crystal, space group, system, method, remark, VBM depth below vacuum [eV]
Hg3Mo8Se16, #166, (10-14) facet, ML-r2SCAN+rVV10, -, 5.07
Ni4Ta2O9, #165, (10-12) facet, ML-r2SCAN+U, -, 6.38
Bi2FeTa3O12, #7, (100) facet, ML-r2SCAN meta-GGA, -, 6.47
Ra5Co6O14, #36, (110) facet, ML-r2SCAN meta-GGA, -, 3.38
TiGe2Te4, #62, (101) facet, ML-r2SCAN+rVV10, -, 4.72
KInSiS4, #63, (111) facet, ML-r2SCAN+rVV10, -, 5.59
KNaLa2P2O8, #11, (100) facet, ML-r2SCAN meta-GGA, -, 4.17
MgZn2Te3, #44, (010) facet, ML-r2SCAN meta-GGA, -, 5.70
LuGeS3, #14, (100) facet, ML-r2SCAN+rVV10, -, 6.09
NaGa3Si2N6, #157, (0001) facet, ML-r2SCAN meta-GGA, -, 2.24
Cs3CuTeS9, #64, (130) facet, ML-r2SCAN+rVV10, -, 4.29
Nd2O2(O2), #12, (11-1) facet, ML-r2SCAN+rVV10, 4f levels left out, 5.24
Li2Ti2VN5, #14, (10-2) facet, ML-r2SCAN meta-GGA, -, 4.61
BaAl2O4, #162, (10-11) facet, ML-r2SCAN meta-GGA, -, 5.04
Al2Ta4O11, C2/c, (10-1) surface, ML-r2SCAN+U, -, 4.45
BaCd2Sb2, P-3m1, (10-11) surface, ML-r2SCAN meta-GGA, -, 3.87
BiGaTiS5, #19, (011) facet, ML-r2SCAN+rVV10, -, 6.07
Tl2HgSiS4, #121, (100) facet, ML-r2SCAN meta-GGA, -, 5.89
Na2ZrSe2S, C2/m, (20-1) surface, ML-r2SCAN meta-GGA, -, 4.98
Cs3K3GeTeO3, #221, (111) facet, ML-r2SCAN+rVV10, -, 1.80
AlGaSb2, #33, (120) facet, ML-r2SCAN meta-GGA, -, 4.84
Y3Al5O12, #230, (110) facet, ML-r2SCAN+rVV10, -, 6.17
NaAlSi2O6, C2/c, (110) surface, ML-r2SCAN meta-GGA, -, 7.62
NpO2(SeO3), #11, (001) facet, ML-r2SCAN meta-GGA, -, 6.84
SrIF, #62, (001) facet, ML-r2SCAN+rVV10, -, 6.93
BiPO4, #141, (101) facet, ML-r2SCAN+rVV10, -, 6.17
SiB2O5, #20, (010) facet, ML-r2SCAN meta-GGA, -, 8.34
CdSeO2F2, #109, (116) facet, ML-r2SCAN meta-GGA, -, 7.43
TbMo5ReSe2S6, #1, (1-10) facet, ML-r2SCAN meta-GGA, 4f levels left out, 4.96
Re2O7, #11, (10-3) facet, ML-r2SCAN+D4, -, 9.13
Sr6AgPt4RhO16, #36, (010) facet, ML-r2SCAN meta-GGA, -, 3.20
ilmenite CoMnO3, -, (0001) facet, ML-r2SCAN meta-GGA, -, 4.70